Machine-learned estimates follow: all values approximate what the named method would give, and none is a calculation or measurement. Some random noise has been added.

The work of separation (relaxed, with the impurity staying on whichever surface gives the lower energy) for Ru (0001) deposited over a sheet density of 6.0e14 B atoms per cm² on quartz-structured GeO2 (0001) (remark: this method failed a lab check: a work of adhesion's change between two substrates), according to ML-estimated r2SCAN+rVV10, is 2.15 J/m2.
As for one vanadium atom in an interstitial position held at a vacancy with two S on neighbouring lattice sites in diamond cubic Si (Fd-3m), the interstitial detachment energy (cost of moving the added interstitial far from the cluster, all species neutral) with ML-estimated HSE06 comes out at 2.36 eV.
The predicted segregation energy per atom (most stable interface position minus a position inside the semiconductor) for an interstitial W atom in the interfacial region of Ti2N/SiGe (001) (remark: an idealized interface), using ML-estimated r2SCAN, is -3.41 eV.
In this work, the binding energy (drop in energy from two distant neutral defects to one neutral pair) for 1L-MoS2 with substitutional Y on the Mo site sitting right next to an extra Al atom on the monolayer at the ML-estimated HSE06 level is 2.08 eV.
If ML-estimated HSE06 is used for the defect in diamond-cubic Ge (Fd-3m) made by adding the Fe_i defect to a cluster of four S substituted next to a vacancy, the resulting sequential binding energy (energy with which the preformed neutral cluster holds one further neutral interstitial) is 1.8 eV.
The ML-estimated r2SCAN+rVV10 result for the relaxed work of separation of the Au (001)/IrO2 (110) stack with C at 3.8 atoms per nm² between the layers (remark: this method has passed no lab check, and failed one on pairs that react) is about 1.51 J/m2.
Based on ML-estimated HSE06, the E_b for neutral pair from neutral constituents (energy cost of separating the pair) for the complex formed by a substitutional Fe impurity and a substitutional Sb impurity in diamond-cubic germanium (Fd3̄m) is estimated at 1.26 eV.
Turning to Au on Si's site next to Cl on Si's site in diamond cubic Si (Fd-3m), the ML-estimated HSE06 binding energy (positive if they attract) (between neutral defects) amounts to 2.73 eV.
